Wherever a method is named below, the value is a machine-learned estimate of what it would give, not a calculation or measurement. Some random noise has been added.

For the interfacial work of separation (both surfaces relaxed, impurity retained by the one that binds it more strongly) for a film of Ta(110) on MgO(001) (rock salt structure) with 4.3e14 Cl atoms per square centimetre at the interface (remark: not checked against measurements), the ML-r2SCAN value is 0.0 J/m2.
Here the work of separation for Au(001) on rock salt-type NaF(001) with 1.2e15 Al atoms per square centimetre between them (remark: this method failed a lab check: a work of adhesion's change between two substrates) is given by ML-r2SCAN+rVV10 as 0.6 J/m².
Within the ML-r2SCAN+rVV10 approximation, the work of separation for Au(001) in contact with CrB-type VB(111) across an interface containing 5.7e14 H atoms per square centimetre (remark: this method has passed no lab check, and failed one on pairs that react) takes the value 2.3 J/m2.
For the work of separation of an overlayer of Ru(0001) on litharge-type PbO(001) with 13.7 atoms of S per square nanometre at the buried interface (remark: this method failed a lab check: a work of adhesion's change between two substrates), ML-r2SCAN+rVV10 yields about 0.23 J/m².
The ML-r2SCAN+rVV10 data give the film-substrate work of separation (including relaxation, with the impurity remaining on the surface where it is more stable) for TiN(001) deposited over B at an areal density of 13.3 nm^-2 on anti-CdI2-type Ta2C(01-12) (remark: this method has passed no lab check, and failed one on pairs that react) as 2.54 J/m².
The ML-r2SCAN relaxed adhesion energy (work per area to split the interface, minimized over which surface keeps the impurity) for the Cu(001)/wurtzite-type ZnO(10-10) interface with 8.0 atoms of Cl per square nanometre (remark: not checked against measurements) is about 0.0 J/m².
In the ML-r2SCAN description of rutile-type IrO2(100) coated with Al3Sc(111), with N at an areal density of 5.7 nm^-2 at the boundary (remark: not checked against measurements), the relaxed work of separation (impurity left on the energetically preferred surface) is 4.6 J/m2.
The predicted work of adhesion (energy per area to part the interface into relaxed surfaces, leaving the impurity where the energy is lower) for RuAl(110) bonded to HfO2(111) (baddeleyite structure) with 8.2e14 H atoms per square centimetre in between (remark: this method failed a lab check: a work of adhesion's change between two substrates), using ML-r2SCAN+rVV10, is about 1.3 J/m².
Question: For Bi(0001) on La2O3(0001) (A-type sesquioxide structure) with Mg at an areal density of 10.8 nm^-2 trapped beneath the film (remark: this method failed a lab check: a work of adhesion's change between two substrates), what is the film-substrate work of separation (including relaxation, with the impurity remaining on the surface where it is more stable) in ML-r2SCAN+rVV10? Answer: 0.9 J/m².
The ML-r2SCAN+rVV10 number for the interfacial work of separation (both surfaces relaxed, impurity retained by the one that binds it more strongly) of the NiAl(110)/LiAlO2(100) (γ-LiAlO2 structure) junction incorporating an amount of Ti equivalent to 1/2 ML (remark: this method failed a lab check: a work of adhesion's change between two substrates) is 1.3 J/m².
ML-r2SCAN interfacial work of separation for Cd(0001) on lithium niobate-type LiTaO3(11-20) with 9.8 Cl atoms per square nanometre between them (remark: not checked against measurements): 0.79 J/m2.
Result for the Bi(0001)/W-ended WC(0001) (tungsten carbide structure) junction incorporating S impurities at 2.6e14 cm⁻² (remark: this method has passed no lab check, and failed one on pairs that react), ML-r2SCAN+rVV10 level, interfacial work of separation: 1.2 J/m².
